Q: What does ML-DFT (r2SCAN) give for Ba₂AlCo₂ in Immm?
A: The DOS at E_F is 0.556 per eV per atom.